Values estimated by a neural network for known or invented materials (not calculations).

Bi (R-3m), dilute Au solute by ML-r2SCAN+rVV10 => solution energy relative to the elemental solute 0.82 eV